Estimated by a model fitted to DFT

ML-predicted r2SCAN+rVV10 run on Nb(110)/TlF(100) interface (remark: this method failed a lab check: work of separation) finished: interface separation energy = 0.68 J/m²
ML-predicted r2SCAN+rVV10 run on SiTe2(0001)/Mo2N(101) interface finished: interface separation energy = 2.87 J/m²
ML-predicted r2SCAN+rVV10 run on F-43m AlAs(110) on R-3m KHoS2(0001) finished: interface separation energy = 0.2 J/m²
ML-predicted r2SCAN+rVV10 run on SrAgP(10-14)/SrS2(112) interface finished: interface separation energy = 0.98 J/m²
ML-predicted r2SCAN+rVV10 run on P4/mmm PdHg(110) on P63/mmc BaAgP(11-20) (remark: this method failed a lab check: work of separation) finished: interface separation energy = 1.37 J/m²
ML-predicted r2SCAN+rVV10 run on rhombohedral InSe(0001)/BaZnO2(10-10) interface finished: interface separation energy = 0.38 J/m²
ML-predicted r2SCAN+rVV10 run on Cu(100)/ScPdSb(110) interface (remark: this method failed a lab check: work of separation) finished: interface separation energy = 2.55 J/m²
ML-predicted r2SCAN+rVV10 run on I4/mmm Dy2O2Te(103) on I-42d AgAlS2(101) finished: interface separation energy = 0.83 J/m²
ML-predicted r2SCAN+rVV10 run on BaTe(100)/BaGeF6(10-10) interface finished: interface separation energy = 0.35 J/m²
ML-predicted r2SCAN+rVV10 run on Na(110)/ZnWO4(110) interface (remark: this method failed a lab check: work of separation) finished: interface separation energy = 1.69 J/m²
ML-predicted r2SCAN+rVV10 run on F-43m LiZnN(110) on P21/c SrBiO3(010) finished: interface separation energy = 1.65 J/m²
ML-predicted r2SCAN+rVV10 run on C2/m TiO(001) on Pm-3m LaZn(110) finished: interface separation energy = 2.04 J/m²
ML-predicted r2SCAN+rVV10 run on Fm-3m Ir2P(110) on Fm-3m RbF(100) (remark: this method failed a lab check: work of separation) finished: interface separation energy = 0.39 J/m²
ML-predicted r2SCAN+rVV10 run on YbPd(110)/MoSe2(0001) interface (remark: this method failed a lab check: work of separation) finished: interface separation energy = 1.13 J/m²
ML-predicted r2SCAN+rVV10 run on Rh(110)/HfSiO4(101) interface (remark: this method failed a lab check: work of separation) finished: interface separation energy = 1.68 J/m²
ML-predicted r2SCAN+rVV10 run on LaInO3(100)/Na2S5(110) interface finished: interface separation energy = 0.69 J/m²
ML-predicted r2SCAN+rVV10 run on SbI3(0001)/In2Ge2O7(010) interface finished: interface separation energy = 0.39 J/m²
ML-predicted r2SCAN+rVV10 run on V3Sn(100)/Ag2BaGeS4(001) interface (remark: this method failed a lab check: work of separation) finished: interface separation energy = 2.37 J/m²
ML-predicted r2SCAN+rVV10 run on NdMg2(100)/KF(100) interface (remark: this method failed a lab check: work of separation) finished: interface separation energy = 0.52 J/m²
ML-predicted r2SCAN+rVV10 run on Co2MnGa(100)/PtIn2(111) interface finished: interface separation energy = 2.55 J/m²
ML-predicted r2SCAN+rVV10 run on film of Hf(0001) on TaSi2(10−11) (remark: this method has passed no lab check, and failed one on pairs that react) finished: work of interfacial separation per unit area = 3.92 J/m²
ML-predicted r2SCAN+rVV10 run on P-3m1 Sc2C(01-11) on Pm-3m PrMg(110) finished: interface separation energy = 1.84 J/m²
ML-predicted r2SCAN+rVV10 run on Lu(10-11)/TaAs(103) interface finished: interface separation energy = 3.08 J/m²
ML-predicted r2SCAN+rVV10 run on Pb(111)/Pt(110) interface finished: interface separation energy = 3.32 J/m²
ML-predicted r2SCAN+rVV10 run on Cr3C(001)/CrB(111) interface finished: interface separation energy = 6.2 J/m²
ML-predicted r2SCAN+rVV10 run on AlP(100)/HfGeTe4(010) interface finished: interface separation energy = 0.47 J/m²
ML-predicted r2SCAN+rVV10 run on Cmcm SrSn(010) on P-6m2 MoP(10-11) finished: interface separation energy = 1.57 J/m²
ML-predicted r2SCAN+rVV10 run on Ta(100)/Ba2ZnN2(101) interface (remark: this method failed a lab check: work of separation) finished: interface separation energy = 1.56 J/m²
ML-predicted r2SCAN+rVV10 run on film of CuZn(110) on IrSi(011) (remark: this method has passed no lab check, and failed one on pairs that react) finished: work of interfacial separation per unit area = 2.64 J/m²
ML-predicted r2SCAN+rVV10 run on ZrB2(10-11)/TaB2(10-11) interface finished: interface separation energy = 2.95 J/m²
ML-predicted r2SCAN+rVV10 run on Hf2Te(100)/PdCu3(110) interface finished: interface separation energy = 2.57 J/m²
ML-predicted r2SCAN+rVV10 run on Ba2OTe(001)/FeSi(100) interface finished: interface separation energy = 0.79 J/m²